Cr2CsTlO8 [#12] by ML-r2SCAN+U → volume 18.6 Å³/atom
TiTe [#129] by ML-r2SCAN+rVV10 → volume 23.8 Å³/atom